In₀.₂₅Ga₀.₇₅As₀.₁₈₇₅Sb₀.₈₁₂₅/InAs₀.₀₆₂₅P₀.₄₃₇₅Sb₀.₅ heterojunction, strained to GaSb (001) by ML-HSE06 with spin–orbit coupling (remark: this method failed a lab check) → band offset VBM(In₀.₂₅Ga₀.₇₅As₀.₁₈₇₅Sb₀.₈₁₂₅) − VBM(InAs₀.₀₆₂₅P₀.₄₃₇₅Sb₀.₅) 0.2 eV
As (0001)/1L WSi₂N₄ by ML-r2SCAN+rVV10 → work per unit area to rigidly separate the interface 0.3 J m⁻²
ZrN (space group Fm-3m), (100) surface by ML-DFT-r2SCAN → r²SCAN adsorption energy of C 3.1 eV
rhombohedral Co₂Fe₄GeSi (112̄0) (space group R3̄m) by an ML model of the study of adsorption in HSE06+D4 (starting from r2SCAN+rVV10's structures) → hydrogen adsorption energy E_ads at the HSE06-D4 level -0.9 eV
monoclinic RhHgF₈ (space group P2₁/c) by ML-HSE06+D3 → predicted E_g 2.1 eV
SrBiAlS4 (space group P21/m), (010) surface, from the bulk band edges by ML-r2SCAN+rVV10 → valence band maximum below the vacuum level 6.3 eV
trigonal MnIrAl₄ (space group P3̄m1) by ML-DFT-r2SCAN → E_f -0.5 eV atom⁻¹
tetragonal Ni₅Al₄Ge (201) (space group P4/m) by ML-DFT-r2SCAN → WF 4.7 eV
tetragonal LiSn₂As₃ (space group P4/mmm) by ML-DFT-r2SCAN → bulk modulus 53 GPa
hexagonal Ti₆NiSb₂ (space group P6̄2m) by ML-DFT-r2SCAN → bulk modulus 128 GPa
a-Te₀.₅₆Si₀.₂₁Ta₀.₁₆Al₀.₀₇O₂.₀₄₅ by ML-r2SCAN with HSE06's shift (remark: a learned potential made the glass; this method failed a lab check) → predicted Tauc band gap 3.9 eV
rhombohedral ZnAl₂As₂O₇ (space group R32) by ML-DFT-r2SCAN → optical dielectric constant 3.0